Rough figures, taken from calculations and perturbed at random

With approximate DFT-HSE06, we obtain for Ge incorporated on the Si sublattice adjacent to F incorporated on the C sublattice ($\mathrm{Ge_{Si}}$–$\mathrm{F_{C}}$) in 4H-silicon carbide a complex binding energy ($\mathrm{F_{C}}^{3+}$ + $\mathrm{Ge_{Si}}^{0}$ -> ($\mathrm{F_{C}}$-$\mathrm{Ge_{Si}}$)$^{3+}$, > 0 is attractive) of 0.41 eV.
Calculations on an O vacancy adjacent to N incorporated on the O sublattice ($\mathrm{V_{O}}$–$\mathrm{N_{O}}$) in θ-aluminum oxide [C2/m] with approximate DFT-HSE06 yield an E$_{c}$ − ε(1-/1+) of 2.35 eV.
Calculations on N incorporated on the O sublattice adjacent to N incorporated on the O sublattice ($\mathrm{N_{O}}$–$\mathrm{N_{O}}$) in m-hafnia with approximate DFT-HSE06 yield an ε(3+/4+) − E$_{v}$ of 0.57 eV.